Machine-learning estimates, not calculations

Calculations on a complex of a substitutional platinum atom and hydrogen at an interstitial site in cubic diamond (carbon) with surrogate HSE yield a complex binding energy (Fermi energy at the valence band edge, > 0 is attractive) of 0.61 eV.

Calculations on a complex of a tantalum dopant on a zirconium site and sodium at an interstitial site in monoclinic zirconium(IV) oxide in P21/c, monoclinic with ML-HSE yield a complex binding energy (Ta_Zr[0] + Na_i[-] ⇌ (Ta_Zr-Na_i)[-], > 0 is attractive) of 0.32 eV.

Calculations on a complex of a titanium dopant on a hafnium site and a tungsten dopant on a hafnium site in monoclinic hafnium(IV) oxide with surrogate HSE yield a complex binding energy (Ti_Hf[0] + W_Hf[2+] ⇌ (Ti_Hf-W_Hf)[2+], > 0 is attractive) of 0.22 eV.

With estimated HSE, we obtain for a complex of an iron dopant on a titanium site and potassium at an interstitial site in antiferrodistortive strontium titanium trioxide a complex binding energy (Fe_Ti[+] + K_i[+] ⇌ (Fe_Ti-K_i)[2+], > 0 is attractive) of 0.06 eV.

Calculations on a complex of a magnesium dopant on a silicon site and a phosphorus dopant on a nitrogen site in β-trisilicon tetranitride in P63/m, hexagonal with ML-predicted HSE yield a complex binding energy (Mg_Si[0] + P_N[2+] + h⁺ ⇌ (Mg_Si-P_N)[3+], > 0 is attractive) of 5.98 eV.

With ML-HSE, we obtain for Te on P's site next to W on Ga's site in zinc-blende GaP in F-43m a complex binding energy (neutral pair from neutral constituents, > 0 is attractive) of 1.19 eV.

Calculations on Ge on Al's site next to La on Al's site in wurtzite AlN in P63mc with ML-predicted HSE yield a complex binding energy (Ge_Al[+] + La_Al[0] ⇌ (Ge_Al-La_Al)[+], > 0 is attractive) of 0.13 eV.

With ML-HSE, we obtain for N on O's site next to interstitial Li in bixbyite In2O3 in Ia-3 a complex binding energy (N_O[+] + Li_i[+] ⇌ (N_O-Li_i)[2+], > 0 is attractive) of -0.14 eV.

With ML-HSE, we obtain for a complex of a hafnium dopant on a silicon site and a lithium dopant on a silicon site in alpha-quartz silicon(IV) oxide a complex binding energy (Hf_Si[0] + Li_Si[-] ⇌ (Hf_Si-Li_Si)[-], > 0 is attractive) of 1.76 eV.

With surrogate HSE, we obtain for a complex of an arsenic dopant on an yttrium site and a germanium dopant on an yttrium site in bixbyite yttrium sesquioxide a complex binding energy (As_Y[2+] + Ge_Y[+] ⇌ (As_Y-Ge_Y)[3+], > 0 is attractive) of 0.42 eV.

With surrogate HSE, we obtain for a complex of a tungsten dopant on a tin site and a missing tin atom in alpha-tin(II) oxide a complex binding energy (W_Sn[2+] + v_Sn[2-] ⇌ (W_Sn-v_Sn)[0], > 0 is attractive) of 1.24 eV.

Calculations on a complex of a substitutional palladium atom and potassium at an interstitial site in alpha-germanium with surrogate HSE yield a complex binding energy (neutral pair from neutral constituents, > 0 is attractive) of 0.86 eV.